Surrogate-model predictions

{"formula": "SiC", "sg": "P63mc", "case": "N migration by the vacancy mechanism, 4H, on Si's site, paired with a vacancy of Si, charge -1", "xc": "ML-estimated HSE06", "migration barrier [eV]": 6.72}